Estimates, from a fitted model

For each compound: ML-estimated fundamental gap [eV]; ML-estimated melting point [K]; ML-estimated bulk modulus B [GPa]; ML-estimated characteristic Debye temperature [K]
GaAs0.9Bi0.1 0.8, 1200, 73, 310
La3CrCuSe7 1.2, 1500, 62, 230
Cd0.32Fe0.68O 1.7, 1500, 139, 390
Na2ZnGe2Se5.92S0.08 2.4, 840, 24.2, 190
K2.55Ca0.45Cr2P3S12 [P21/c] 1.6, 1000, 22.3, 240
MnSr2Si2S6O 3.6, 1400, 51, 300
Li1.31Ti0.05Ni0.79N 1.0, 1200, 78, 480
Li2CaGeSe4 2.5, 1200, 36.2, 240